Approximate values from a learned model for materials that may not exist.

ML-r²SCAN run on magnesium scandium boride MgScB₄ [Immm] finished: shear modulus = 171 GPa